Rough figures, taken from calculations and perturbed at random.

Within approximate DFT (r2SCAN), the impurity segregation energy (interface minus bulk Si$_{0.25}$Ge$_{0.75}$) for antimony replacing germanium or silicon at the interface between the Ge layer and the Si$_{0.25}$Ge$_{0.75}$(001) substrate (impurity sheet density 1.59×10¹⁴ cm⁻²) (remark: the alloy is an ordered stand-in) comes to about -0.03 eV.
Density functional theory with approximate DFT (r2SCAN) puts the solute–vacancy binding energy E$_b$ (E$_b$ > 0 for attraction) for diffusion of the $\mathrm{Ta_{Mo}}$-$\mathrm{v_{Mo}}$ complex in bcc Mo at about -0.07 eV.
Using approximate hybrid DFT (HSE06), we find that the metastable (6+/7+) thermodynamic transition level above the valence band edge for Ge substituting for Zr neighboring N substituting for O in monoclinic ZrO$_2$ (#14) (remark: the host may rearrange around Ge_Zr–N_O(+7); Ge_Zr–N_O(+7) may not be converged) is 1.1 eV.
This section concerns interstitial H at the In$_{0.25}$Ga$_{0.75}$N/GaN(0001) interface (impurity sheet density 2.85×10¹⁴ cm⁻²), whose impurity segregation energy (interface minus bulk In$_{0.25}$Ga$_{0.75}$N) in approximate hybrid DFT (HSE06) is about 0.0 eV.
Turning to a native O interstitial neighboring a native O interstitial in indium gallium zinc oxide (InGaZnO$_4$) (#10, ordered alloy), the approximate DFT (r2SCAN) (0/2+) thermodynamic transition level above the valence band edge amounts to about -0.42 eV.
The value we adopt for the approximate hybrid DFT (HSE06) (−/0) thermodynamic transition level below the conduction band edge of a missing In atom in CuAu-I ordered GaInAs$_2$ (#115, ordered alloy) (remark: v_In can rearrange into a lower defect) is 0.55 eV.
Checked the approximate r²SCAN+rVV10 with HSE06 band edges Schottky barrier to the valence band for V$_3$Sn(100)/SrZrN$_2$(10$\bar{1}$4) (remark: this method failed a lab check: a barrier's change between two metals on one substrate) and got 1.44 eV.
Within the approximate DFT (r2SCAN) approximation, the per-defect segregation energy for a (10$\bar{1}$2) grain boundary in Ru with S substituted at the large-volume site takes the value -0.86 eV.
Checked the approximate r²SCAN (Ansatz, on a learned potential's structure, mesh ang: 24) per-defect segregation energy for a Σ27(115) grain boundary in Ir (structure 2) with H substituted at the tight site and got -0.75 eV.
Note that the approximate hybrid DFT (HSE06) impurity energy difference (In$_{0.5}$Ga$_{0.5}$As bulk minus InP bulk) for tin sitting on gallium or indium sites where the In$_{0.5}$Ga$_{0.5}$As layer meets the underlying InP(001) (impurity sheet density 1.43×10¹⁴ cm⁻²) is about -0.2 eV.
Method: approximate hybrid DFT (HSE06); property: E$_b$ for Fermi level at the host's own trapped hole's level (energy cost of separating the pair); structure: S substituting for O neighboring Zn substituting for Ga in monoclinic Ga$_2$O$_3$ (remark: S_O–Zn_Ga(+5) can rearrange into a lower defect; S_O–Zn_Ga(+5) has rearranged away from the named sites; S_O–Zn_Ga(+5) may not be converged; the host may rearrange around S_O–Zn_Ga(+5); S_O(+4) may not be converged; the host may rearrange around S_O(+4)); value: 3.2 eV.
The (4−/2−) thermodynamic transition level below the conduction band edge that approximate hybrid DFT (HSE06) assigns to S substituting for O neighboring a missing Si atom in α-quartz SiO$_2$ (remark: S_O–v_Si(-4) may not be converged) is 0.4 eV.
System: substitutional Se on the As site at the In$_{0.25}$Ga$_{0.75}$As/GaAs(001) interface (impurity sheet density 1.56×10¹⁴ cm⁻²); functional: approximate DFT (r2SCAN); impurity segregation energy (interface minus bulk In$_{0.25}$Ga$_{0.75}$As): 0.0 eV.
In the case of substitutional Bi on the N site at the Al$_{0.25}$Ga$_{0.75}$N/GaN(0001) interface (impurity sheet density 2.85×10¹⁴ cm⁻²), the impurity segregation energy (interface minus bulk Al$_{0.25}$Ga$_{0.75}$N) from approximate DFT (r2SCAN) is about -0.51 eV.
Method: approximate PBE0; property: E$_b$ for ($\mathrm{Ge_{Al}}$–$\mathrm{S_{N}}$)$^{-}$ formed from $\mathrm{Ge_{Al}}^{-}$ + $\mathrm{S_{N}}^{0}$ (energy cost of separating the pair); structure: Ge substituting for Al neighboring S substituting for N in wurtzite AlN; value: about 1.33 eV.
